Calculated results with some random noise added

approximate HSE06 gives the nearest-neighbour pair of the C vacancy and Be on the C sublattice in cubic diamond (C) a fixed-charge binding energy for Be_C(0) + v_C(0) → Be_C–v_C(0) of 5.57 eV.
approximate HSE06 gives a single Mg atom replacing Zr and C at a site normally held by O side by side in monoclinic ZrO2 (remark: the host may rearrange around C_O–Mg_Zr(+6); C_O–Mg_Zr(+6) may not be converged) a +6/+4 level, VBM-referenced of -0.24 eV.
approximate HSE06 predicts that the As_N-C_N complex in wurtzite GaN has a binding energy (positive if they attract) (As_N(0) + C_N(-1) → As_N–C_N(-1)) of 0.12 eV.
approximate HSE06 predicts that a germanium atom occupying a silicon site paired with zinc substituting for silicon in silicon has a E(-1/-2) − E_VBM of 0.15 eV.